Estimates, from a fitted model

# ML-estimated energy gap [eV]; ML-estimated volume per atom [Å³]; ML-estimated Young's modulus [GPa]; ML-estimated characteristic Debye temperature [K]
AsK₂LiS₄, 2.96 25.3 21.5 225
Rb₂In₂O₅, 2.72 16.94 80 280
CsCd₄Ga₉Se₁₈, 2.43 26.3 49.5 212
Sb₃Te₂S₀.₅₆Se₀.₄₄, 0.43 29.9 46.5 179
K₂Hg₃Si₂S₈, 2.87 25.1 34.2 183
HfS₂O₈, 6.01 11.52 119 439
Al₀.₈₂Sb₁.₁₈Se₀.₀₁₅, 0.91 28.0 66 255
K₀.₂₅Rb₀.₇₅MnP, 1.12 24.6 48.5 251
Rb₂Tl₂SiTe₄, 1.41 37.0 18.5 112
Sn₁.₉Eu₀.₁BiSe₂I₃, 1.31 34.8 24.9 130
Lu₂NiPtO₆, 2.18 11.23 199 370
CdLaBS₄, 3.07 21.5 62 266
Si₀.₉Sb₀.₁, 0.87 20.9 129 475
Hf₀.₅Ti₀.₅Se₂, 0.31 23.0 57 208
Na2AgSnSe4, 1.68 27.0 24.6 166
NaTlSe2, 1.52 26.2 31.6 159
Tm₄Si₁.₂Pb₀.₈S₃O₇, 2.81 14.94 139 345
KAl₃S₅, 4.12 23.6 39.5 295
Sr₃Eu(PO₄)₃, 3.08 13.32 117 426
LiBi₃S₅, 0.87 24.1 51 200
Y₂NiPdO₆, 1.59 11.34 194 449
YbMn₂Bi₂, 0.18 28.0 55 172
Ge₁.₂₅O₀.₇₅TeSe, 1.59 26.3 30.7 176
Cu₀.₉₉Fe₀.₀₁O (C2/c, monoclinic), 1.58 10.47 92 336
AlEr₃NiS₇, 1.74 19.70 97 306
CuSb₀.₉Te₀.₁SeO (P4/nmm, tetragonal), 0.83 17.43 67 241
MgAs₂S₆, 2.42 23.3 31.8 240
Cs₂HgS₁.₆Se₀.₄, 2.96 37.5 19.1 118
NaGaI₄ (Pnma, orthorhombic), 3.20 40.5 14.1 116
Sr₂BN₁.₉₅C₀.₀₅F, 3.75 16.35 60 305
HgNaS₃Si (Cc, monoclinic), 2.81 23.1 35.9 208
Ca₆Ce₃P₈, 0.88 24.6 91 337